Surrogate-model predictions

1. Pm-3m TmTl(100) on I-42d CuInS2(101): ML-r²SCAN+rVV10 (remark: this method failed a lab check: work of separation) work of separation per unit area 2.82 J/m²
2. I4/mcm Zr2Ni(110) on Pm-3m HoMg(100): ML-r²SCAN+rVV10 work of separation per unit area 2.8 J/m²
3. cubic LaPd3 (111)/tetragonal Bi2O2Te (112) stack: ML-r²SCAN+rVV10 (remark: this method failed a lab check: work of separation) work of separation per unit area 1.81 J/m²
4. K (110) bonded to Ca-terminated CaTiO3 (010) (orthorhombic perovskite type): ML-r²SCAN+rVV10 (remark: this method failed a lab check: a work of adhesion's change between two substrates) interface separation energy 0.27 J/m²